Machine-learning estimates, not calculations

| compound | symmetry | system | theory | migration barrier [eV] |
|---|---|---|---|---|
| C1 Si1 | P6$_3$mc, no. 186 | Co–vacancy pair moving on the Si sublattice, 4H, charge state 0 | ML-estimated r2SCAN meta-GGA | 4.09 |